Estimates for ideal, clean interfaces

| crystal | method | remark | work of separation W_sep [J m-2] |
|---|---|---|---|
| tetragonal MoO2 (101)/Fe2P-type Pd2Si (11-21) interface | estimated r²SCAN+rVV10 | - | 2.1 |
| hexagonal AlB2 (10-11)/face-centered cubic Ag (110) interface | estimated r²SCAN+rVV10 | - | 1.87 |
| rhombohedral B6P (01-12)/cubic AlP (110) interface | estimated r²SCAN+rVV10 | - | 2.36 |
| orthorhombic Pt2Ge3 (100)/rhombohedral B6P (01-12) interface | estimated r²SCAN+rVV10 | this method failed a lab check: work of separation | 2.97 |
| orthorhombic LiB3O5 (100)/tetragonal K2PtCl4 (201) interface | estimated r²SCAN+rVV10 | - | 0.39 |
| Fm-3m Cu(110) on Fm-3m Al(111) | estimated r²SCAN+rVV10 | - | 3.17 |
| cubic TiC (100)/hexagonal BaNiO3 (10-10) interface | estimated r²SCAN+rVV10 | this method failed a lab check: work of separation | 0.4 |
| trigonal TiSe2 (0001)/tetragonal AgYTe2 (100) interface | estimated r²SCAN+rVV10 | this method failed a lab check: work of separation | 0.19 |
| Ce (111) bonded to LaGaO3 (100) | estimated r²SCAN+rVV10 | this method failed a lab check: a work of adhesion's change between two substrates | 2.45 |
| tetragonal CuAu (101)/rhombohedral KErS2 (10-11) interface | estimated r²SCAN+rVV10 | this method failed a lab check: work of separation | 0.81 |
| cubic TiW (100) [bcc (100)]/rhombohedral As (0001) interface | estimated r²SCAN+rVV10 | - | 2.82 |
| monoclinic Cu2SiSe3 (010)/orthorhombic CaBr2 (010) interface | estimated r²SCAN+rVV10 | - | 0.32 |
| body-centered cubic Mo (111)/trigonal CaCd2P2 (10-11) interface | estimated r²SCAN+rVV10 | this method failed a lab check: work of separation | 2.64 |
| tetragonal Si3Ge (112) [diamond structure (110)]/orthorhombic CaSnO3 (001) interface | estimated r²SCAN+rVV10 | - | 2.67 |
| tetragonal Mn2Au (110)/cubic Laves phase MgCu2 (111) interface | estimated r²SCAN+rVV10 | - | 2.91 |
| hexagonal Zr (10-11)/perovskite Ti3AlN (110) interface | estimated r²SCAN+rVV10 | - | 4 |